Machine-learning estimates, not calculations

- HfZrO4 [Pc], nearest-neighbour pair of the Y_Zr substitutional defect and Li on the Zr sublattice, an ordered alloy: surrogate HSE06 charge-conserving binding energy for Li_Zr(-1) + Y_Zr(-1) → Li_Zr–Y_Zr(-2) 0.32 eV
- wurtzite BeO [P63mc], complex of arsenic at an oxygen site and nickel replacing a beryllium atom: ML-predicted HSE06 neutral complex dissociation energy 1.28 eV
- silicon, B_Si substitutional defect with Ag substituting for Si as its nearest neighbour: estimated HSE06 neutral binding energy 0.8 eV
- bixbyite In2O3, +3 state of interstitial Y atoms: estimated r2SCAN migration barrier 1.68 eV
- rock-salt MgO, germanium replacing a magnesium atom paired with a Ni_i interstitial: ML-HSE06 association energy for Ge_Mg(-2) + Ni_i(0) → Ge_Mg–Ni_i(-2) 1.31 eV
- cubic CaF2, 1NN complex of Ca at an interstitial site with one Ti atom in place of a host Ca atom: ML-HSE06 binding energy for Ti_Ca(0) + Ca_i(0) → Ti_Ca–Ca_i(0) 1.66 eV
- CuAu-I ordered InGaAs2 [P-4m2], nearest-neighbor pair of Mo substituting for In and La substituting for In, an ordered alloy: ML-HSE06 fixed-charge binding energy for La_In(0) + Mo_In(0) → La_In–Mo_In(0) 0.08 eV
- C [Fd-3m], C interstitial with an interstitial Cl atom as its nearest neighbour: ML-predicted HSE06 defect-pair binding energy for C_i(0) + Cl_i(0) → C_i–Cl_i(0) 4.43 eV
- beta-Ga2O3, interstitial F atom as a nearest neighbour of substitutional Te on the O site: ML-predicted HSE06 neutral complex dissociation energy 1.23 eV
- bulk 2H-WS2, nearest-neighbour configuration of a single Mn atom replacing W and the C-on-S substitution: ML-HSE06 (remark: shallow levels aren't counted) 0/-1 charge-state transition energy above the VBM 0.71 eV
- GaN [P63mc], vacancy-mediated Nb diffusion, wurtzite, on Ga's site, paired with a vacancy of Ga, charge -1: estimated r2SCAN kinetic barrier to long-range diffusion 2.72 eV
- theta-Al2O3, complex of K substituting for Al and a single Si atom replacing O at nearest-neighbour separation: ML-predicted HSE06 binding energy (positive if they attract) (K_Al(-2) + Si_O(+2) → K_Al–Si_O(0)) 4.33 eV